Estimates, from a fitted model

Columns: ML-estimated forbidden gap [eV]; ML-estimated Vickers hardness [GPa]; ML-estimated total thermal conductivity [W/mK]
In2CoSe4 | 1.32 2.33 2.2
In0.05Ga0.95As | 1.33 6.4 17
MgAgBiSe3 | 0.77 1.04 0.45
Mo0.08W0.92S2 | 2.08 6.9 90
KSi2F7 | 8.83 2.48 1.8
YVSe1.4Mo0.6O8 | 2.54 4.85 1.6
Si3PtWO10 | 2.65 9.4 4.2
DyKSe2 | 3.09 1.60 2.7
SnSe0.6Te0.4 | 0.45 0.78 0.9
SmAl(BO3)2 (R-3) | 6.83 11.5 5.7
Ag3PS3 | 2.38 1.31 0.37
NaSrSiO3F | 6.68 5.1 1.8
YZnFe2P7O19 | 3.45 7.3 2.5
Zr0.95Hf0.05NBr | 2.57 4.92 5.4
Mn(ClO3)2 | 3.44 1.86 2.7
Mn2InSb0.92P0.08O6 | 2.46 7.8 4.3
Ho2SnTe3 | 0.61 1.80 2.4
CsHg4P3 (R-3m) | 0.98 1.49 1.0
CrVS4 | 0.57 3.46 5.4
Ni0.15V2.85As2O9 | 1.15 4.21 2.5
AuNaS2 (R-3m) | 1.63 1.03 1.6
Li5Ag4B3O9 | 3.06 3.26 1.9
Tl4Zn(SiSe3)2 | 1.83 1.21 0.42
AlZnInTe4 | 1.82 2.14 1.9